Task: estimate the ML-r2SCAN result for TaMn2VPPd5 (P1).
Answer: transport spin polarization 5 %

Q: What does ML-r2SCAN+U give for AlVO3 (R-3) (at 300 K)?
A: The wave-like tunneling share of κ$_{L}$ in percent is 2.4.

Task: estimate the ML-r2SCAN+rVV10 result for UBa$_{2}$Cs$_{3}$Se$_{6}$ (C2/m, no. 12).
Answer: Debye temperature Θ$_{D}$ based on the mean phonon frequency ⟨ω⟩ 184 K

Q: What does ML-r2SCAN give for AgGa$_{4}$Pd$_{3}$Re$_{2}$ (P-4m2, no. 115)?
A: The R(550 nm) is 52.2 %.